Estimates, from a fitted model

Columns: ML-estimated volume per atom [Å³]; ML-estimated melting point [K]; ML-estimated bulk modulus [GPa]; ML-estimated polycrystalline Young's modulus [GPa]
Rb2LiPI6: 40.1 605 11 14.5
Fe2VClO4: 13.76 1482 73 90
Y3Tl: 28.8 1600 51 71
B3BeKO8Sr2: 12.42 1450 62 86
Rb2NaVO4: 17.67 1172 38 41.5
Au26H12Br4VS14: 18.68 682 34 25.6
Ag2TeW2O10: 13.13 1072 79 81
CeFeSn: 22.6 1447 69 91
AsH18Pt2C6NCl2: 10.89 408 13 17.1
SmH5S2O8: 10.94 631 33 41.3
Rb3NbHOF7: 17.19 734 22 29.0
HgAs: 24.3 638 40 48.8
TcC2NO3F2: 14.70 585 13 25.5
YbRh0.6Pt0.4In5: 22.7 1161 76 90
V6HgBr14: 26.4 983 21 28.2
SiIr3Pt: 13.99 1885 300 302
BaLiHoTe3: 31.9 1527 34 48.8
Sr7In2Se6F8 [C2/m, #12]: 21.2 1514 57 74
KMgBP2O8 [C2/c]: 12.44 1281 51 86
SrY6Si3Au6O24F2: 12.93 1614 150 144
Ir3Pd7: 14.46 1828 230 233
RbZnB3O6: 13.12 1075 34 54
AlSi6P7O7: 18.15 1274 48 76
KSe4Hg2Ga: 28.0 926 25 33.5
Fe2Te3H6O12: 11.31 789 48 63
ZnMnSi2O6: 10.98 1441 110 146
Tb0.9Er0.1InCu2: 18.11 1350 90 111
Zr2BH12N2Cl3: 11.92 575 20 32.0
GeN: 13.80 1425 80 147
FeLiSiO4: 10.33 1420 120 154
RbH3Ge4O4Cl4: 19.36 468 15 22.2
BaCCsFO3: 18.78 1262 41 44.3